# Predictions of a model fitted to DFT for materials that may not exist (not simulated directly)

We ran ML-r2SCAN+rVV10 shifted to the HSE06 gap on OsCuOCl₄ [C2/m, monoclinic] and found that its predicted onset–gap separation (E_onset − E_gap) is 0.080 eV.
We ran ML-r2SCAN+rVV10 shifted to the HSE06 gap on C₄₀H₃₂N₂O₂ [C2, monoclinic] and found that its predicted onset–gap separation (E_onset − E_gap) is 0.042 eV.
When CaCu4TiO(VO4)4 [P4212] is calculated with ML-r2SCAN shifted to the HSE06 gap, the predicted onset–gap separation (E_onset − E_gap) is 0.075 eV.
We ran ML-r2SCAN+rVV10 shifted to the HSE06 gap on Ge₁₂H₁₀Li₂O₆ [C2/c, monoclinic] and found that its predicted onset–gap separation (E_onset − E_gap) is 0.197 eV.